Calculated results with some random noise added

[approximate r²SCAN] Al1 N1 (space group P63mc, No. 186), interstitial carbon (C(i)) diffusion, wurtzite, +2 charge state: ΔEm for migration in the (0 0 1) plane = 1.55 eV
[approximate r²SCAN] Al1 As1 (space group F-43m, No. 216), interstitial argon (Ar(i)) diffusion, zinc-blende, neutral: migration barrier for 3D percolation = 1.23 eV
[approximate HSE] S1 Zn1 (space group F-43m, No. 216), Vac(S)-mediated O(S) diffusion, zinc-blende, neutral: migration barrier for 3D percolation = 2.61 eV